These calculated values have been blurred a little, so none is exact.

The entry for single-layer MoTe2/Re(0001) (remark: this method failed a lab check: a barrier's change between two contacts, against spectra) records the approximate r2SCAN+rVV10 with HSE06 band edges electron barrier height as about 0.40 eV.
Entry for a film of Sn on GaSb(110) (remark: this method failed a lab check: a barrier's change between two contacts on one III–V crystal; this method failed a lab check: a barrier's change between two nitrides or other such compounds on Si or Ge): approximate r2SCAN with HSE06 band edges electron barrier height = 0.3 eV.
The approximate r2SCAN+rVV10 with HSE06 band edges electron barrier height for a cubic YZn(110)/pyrochlore La2Zr2O7(110) Schottky contact (remark: this method failed a lab check: a barrier's change between two metals on one substrate) is about 1.0 eV.
In this work, the conduction-band edge of Ga0.8Nb0.2O1.7 above that of MoS2 for a single-layer MoS2 channel with an a-Ga0.8Nb0.2O1.7 dielectric (remark: a learned potential made the glass; this method failed its lab check) at the approximate r2SCAN with hybrid band edges level is 0.6 eV.
